These calculated values have been blurred a little, so none is exact

monoclinic HfO$_{2}$ (P2$_{1}$/c), Hf vacancy neighboring a substitutional F impurity at the O site by approximate HSE06 (remark: the host may rearrange around F_O–v_Hf(+2); a lower state of F_O–v_Hf(+2) may be missing; the host may rearrange around F_O–v_Hf(+1)) => double donor level (2+/+) above E$_{v}$ 0.02 eV
4H-SiC, substitutional P impurity at the C site neighboring a substitutional Be impurity at the Si site by approximate HSE06 => acceptor level (0/-) above E$_{v}$ 0.74 eV